The numbers that follow are not calculations or measurements: all are machine-learned estimates of what the specified method would give. Some random noise has been added.

For an overlayer of Ag(001) on Ti-ended Ti2SC(0001) (211 MAX structure) with 9.4e14 atoms/cm² of P at the buried interface (remark: this method has passed no lab check, and failed one on pairs that react), surrogate r2SCAN+rVV10 gives the relaxed separation work as 1.5 J/m².
Entry for substitutional Se on the Si site at the boundary between Si3Ge(001) and a film of amorphous Ta0.8B0.2O2.3 (remark: an idealized interface; a learned potential made the glass): surrogate r2SCAN segregation energy = -1.2 eV.
Next is the Sn_Si substitutional defect at an interface site in the CaGe2 (CaSi2 type)/Si(111) stack (remark: an idealized interface), where surrogate r2SCAN puts the segregation energy (minimum dopant energy over interface sites minus its energy within the semiconductor) at -0.45 eV.
In this work, the relaxed separation energy per unit area for the Cr(110)/β-silicon nitride-type Si3N4(10-10) junction incorporating Al impurities at 9.1e14 cm⁻² (remark: not checked against measurements) at the surrogate r2SCAN level is 2.55 J/m2.
For an extra Cr atom between lattice sites adjacent to the O_i defect in Hf0.5Zr0.5O2 in hafnia's polar orthorhombic form, with Hf and Zr in alternate (001) planes, we find the surrogate HSE06 pair binding energy (neutral charge states, negative if unbound) to be 4.7 eV.
Next is Co(0001) bonded to X2 oxyorthosilicate-type Y2SiO5(-111) with P at 0.44 monolayer coverage in between (remark: not checked against measurements), where surrogate r2SCAN puts the work of separation (relaxed separated slabs minus the joined interface, per unit area, with the impurity on its preferred side) at about 0.5 J/m2.
Here the relaxed work of separation for the K(110)-on-TiAl-ended antiperovskite-type Ti3AlC(001) interface carrying F at a coverage of 2.43 ML (remark: this method has passed no lab check, and failed one on pairs that react) is given by surrogate r2SCAN+rVV10 as 0.42 J/m².
